Machine-learning estimates, not calculations

formula	functional	remark	interfacial work of separation [J m-2]
film of rhodium(111) on thorium(111)	ML-estimated r2SCAN+rVV10	-	5.1
F-43m CdS(110) on Cmc21 K2S3(100)	ML-estimated r2SCAN+rVV10	-	0.6
Sc-terminated scandium diboride (0001) with an indium(101) overlayer	ML-estimated r2SCAN+rVV10	this method has passed no lab check, and failed one on pairs that react	2.3
S-terminated Ti2SC(0001) with a rhodium(001) overlayer	ML-estimated r2SCAN+rVV10	this method has passed no lab check, and failed one on pairs that react	2.8
film of YMg(111) on barium sulfide (100)	ML-estimated r2SCAN+rVV10	this method failed a lab check: work of separation	1.1
film of molybdenum monocarbide (10-10) on Rb2CaH4(001)	ML-estimated r2SCAN+rVV10	this method failed a lab check: work of separation	0.4
film of Co2AlSi2(11-20) on hafnium diboride (0001)	ML-estimated r2SCAN+rVV10	-	4.7
film of NbIr(110) on silicon(100)	ML-estimated r2SCAN+rVV10	this method failed a lab check: work of separation	4.9
film of RbLuS2(0001) on aluminum arsenide (110)	ML-estimated r2SCAN+rVV10	-	0.2
Fm-3m Ni(110) on R-3 MnTiO3(0001)	ML-estimated r2SCAN+rVV10	this method failed a lab check: work of separation	1.6
bismuth oxychloride (001) with a tantalum(110) overlayer	ML-estimated r2SCAN+rVV10	this method failed a lab check: a work of adhesion's change between two substrates	0.7
Fm-3m VN(100) on P-3m1 HfTe2(0001)	ML-estimated r2SCAN+rVV10	-	0.7
film of indium phosphide (110) on cadmium telluride (110)	ML-estimated r2SCAN+rVV10	-	0.5
Rh(001) on WSi2(001) (molybdenum disilicide structure)	ML-estimated r2SCAN+rVV10	this method has passed no lab check, and failed one on pairs that react	5.6
film of NbRuSb(110) on ScPdSb(100)	ML-estimated r2SCAN+rVV10	-	2.1
film of lanthanum fluorosulfide (001) on strontium hydride chloride (001)	ML-estimated r2SCAN+rVV10	-	0.9
film of palladium ditelluride (0001) on zinc selenide (111)B	ML-estimated r2SCAN+rVV10	this method failed a lab check: work of separation	0.5
film of SmRh(111) on TmAu(111)	ML-estimated r2SCAN+rVV10	-	3.4
film of tungsten carbide (11-20) on CuBS2(103)	ML-estimated r2SCAN+rVV10	this method failed a lab check: work of separation	2
film of lanthanum tristannide (111) on yttrium oxyfluoride (0001)	ML-estimated r2SCAN+rVV10	this method failed a lab check: work of separation	0.5
R-3m Ca2Pt3O8(0001) on R-3m B6As(0001)	ML-estimated r2SCAN+rVV10	-	3
film of AlB2-type yttrium disilicide (10-10) on Ta5B6(111)	ML-estimated r2SCAN+rVV10	-	2.9
film of aluminum(111) on PtTe(0001)	ML-estimated r2SCAN+rVV10	-	0.8
film of thorium(111) on Th2N2Te(101)	ML-estimated r2SCAN+rVV10	this method failed a lab check: work of separation	1.4
film of zirconium dihydride (101) on titanium(10-11)	ML-estimated r2SCAN+rVV10	-	3.2
film of platinum(111) on lead(II) oxide (100)	ML-estimated r2SCAN+rVV10	this method failed a lab check: work of separation	1.1
film of SiGe(110) on Cu2SiSe3(010)	ML-estimated r2SCAN+rVV10	-	1.9
film of molybdenum mononitride (10-10) on Co2MnGa(110)	ML-estimated r2SCAN+rVV10	-	3.6
film of scandium monogermanide (001) on sodium nitrate (10-14)	ML-estimated r2SCAN+rVV10	this method failed a lab check: work of separation	1
film of Hf5Te4(110) on ruthenium(0001)	ML-estimated r2SCAN+rVV10	-	2.5
film of Cu6Sn5(100) on LiPd(0001)	ML-estimated r2SCAN+rVV10	-	2.3
Pnma GdAlO3(100) on P4/nmm SrHCl(001)	ML-estimated r2SCAN+rVV10	-	0.4